Every entry in this file is a machine-learned estimate of what the listed functional would return, not a calculated or measured result. Some random noise has been added.

The value we adopt for the ML-estimated HSE06 hybrid DFT binding energy (positive if they attract) (between neutral defects) of a tin–zinc defect pair (SnGe–ZnGe) in α-Ge is 0.2 eV.
If you need the association energy for neutral defects (isolated defects minus complex) for a Re–Ba defect pair (ReGa–BaGa) in alpha-GaN, ML-estimated HSE06 hybrid DFT gives 1.6 eV.
When the Bi(0001)/TiSi(210) (FeB structure) stack with 6.2e14 H atoms per square centimetre between the layers (remark: not checked against measurements) is treated with ML-estimated r2SCAN meta-GGA, the interfacial work of separation is 0.3 J/m².
For Ni(111) in contact with AlN(10-10) (wurtzite structure) across an interface containing 6.5 Cl atoms per square nanometre (remark: this method failed its lab check), ML-estimated r2SCAN+rVV10 gives the relaxed separation work as about 0.4 J/m².
System: Pt on the Mo sublattice next to the C-on-Mo substitution in 1L-MoS2; functional: ML-estimated HSE06 hybrid DFT; pair binding strength (energy by which the neutral pair lies below its separate neutral constituents): 1.11 eV.
We consider a vacancy on the selenium sublattice complexed with tantalum at the zinc position (VSe–TaZn) in zinc-blende ZnSe, for which the ML-estimated HSE06 hybrid DFT binding energy Eb (positive means attraction) for neutral defects is 1.19 eV.
In this work, the pairing energy for neutral pair from neutral constituents (energy released on pairing) for a Li_Sc-Pt_Sc pair in C-type Sc2O3 at the ML-estimated HSE06 hybrid DFT level is 1.0 eV.
Here the binding energy (positive if they attract) (between neutral defects) for B incorporated on the Ge sublattice adjacent to F incorporated on the Si sublattice in zinc-blende SiGe (F-43m, ordered alloy) is given by ML-estimated HSE06 hybrid DFT as about 1.0 eV.
Note that the ML-estimated r2SCAN meta-GGA dopant segregation energy (positive if the dopant prefers the semiconductor interior to every interface site) for the Ga_Si substitutional defect located at the Si(001)/Nb3Sn (relaxed from COD 1523423) boundary (remark: an idealized interface) is -1.4 eV.
ML-estimated HSE06 hybrid DFT Eb (neutral pair from neutral constituents, energy cost of separating the pair) for the Va_{Te}-Hf_{i} complex in zinc blende cadmium telluride: 1.87 eV.
With exchange and correlation described by ML-estimated r2SCAN+rVV10, the relaxed work of adhesion for an interface holding 5.6e14 F atoms per square centimetre between Sn(100) and Ni2Si(210) (Co2Si structure) (remark: this method has passed no lab check, and failed one on pairs that react) is about 1.3 J/m².
Note on interstitial Ni next to interstitial S in cubic BAs (F-43m): binding energy (positive if they attract) (between neutral defects) with ML-estimated HSE06 hybrid DFT is 2.1 eV.
For reference, the ML-estimated HSE06 hybrid DFT association energy for neutral defects (> 0 is attractive) for a Br substitutional neighboring a Ge substitutional (Br_Si–Ge_Si) in diamond cubic Si (Fd-3m) is 0.34 eV.
Modelling an extra Au atom between lattice sites sitting between the Pt film and the Ge(111) surface (remark: an idealized interface) with ML-estimated r2SCAN meta-GGA, one finds that the interface segregation energy (referenced to the dopant inside the semiconductor, negative if the best interface site attracts it) is about -2.7 eV.
The ML-estimated HSE06 hybrid DFT E_b for neutral pair from neutral constituents (positive means attraction) for a vacancy of Ge next to Pd on Ge's site in alpha-quartz GeO2 (P3121) is about 3.79 eV.
Note that the ML-estimated r2SCAN meta-GGA interface segregation energy (referenced to the dopant inside the semiconductor, negative if the best interface site attracts it) for one Na atom in an interstitial position at the Si(001) face beneath a layer of Zr5Ge3 (Mn5Si3 type) (remark: an idealized interface) is -2.6 eV.
